Compound  Symmetry  Theory  Estimated band gap [eV]
trigonal Au₄Hf₃Sn₄  No. 164  ML-r²SCAN  0.00